Neural-network predictions for real and hypothetical materials

formula, theory, remark, work of separation [J/m^2]
two-layer Ti2AsS2, ML-r2SCAN+rVV10, this method failed a lab check, 0.370
two-layer NbTi2Te3, ML-r2SCAN+rVV10, this method failed a lab check, 0.398
two-layer ZrNi2Te3, ML-r2SCAN+rVV10, this method failed a lab check, 0.363
two-layer BaPSe3, ML-r2SCAN+rVV10, this method failed a lab check, 0.252
two-layer NbMoSe4, ML-r2SCAN+rVV10, this method failed a lab check, 0.373
two-layer SbAsO4, ML-r2SCAN+rVV10, this method failed a lab check, 0.436
Cl bilayer, ML-r2SCAN+rVV10, this method failed a lab check, 0.248
two-layer YI3, ML-r2SCAN+rVV10, this method failed a lab check, 0.171